Machine-learning estimates for materials that may not exist (not calculations).

Tl2InGaTe4 [I-42m]; ML-r²SCAN+rVV10 and r²SCAN; electron polaron binding energy E_p 10 meV
CsGeS4Y [P2_1], 300 K; ML-DFT (r2SCAN); constant-volume heat capacity 1.36 MJ/(m³ K)
Au2PdSb2 [R-3m]; ML-DFT (r2SCAN); cohesive energy with SOC 3.42 eV atom⁻¹
Cs4O10P2U [Cmcm]; ML-DFT (r2SCAN); vibrational free energy at 50 K 65.4 meV/atom
interface of In0.1875Ga0.8125As with InAs0.8125Sb0.1875 on a (001) InP substrate; ML-HSE06 + spin-orbit coupling; estimated E_g(second layer) 0.137 eV
MgZnSe2 [P-4m2]; ML-DFT (r2SCAN); highest longitudinal piezoelectric coefficient g 38 mV m/N
In2Ni3Ga [P63/mmc]; ML-DFT (r2SCAN); reflectance dip wavelength 447 nm
AlGeSiZr [P4/nmm]; ML-DFT (r2SCAN); magnetization M 0.000 μB per atom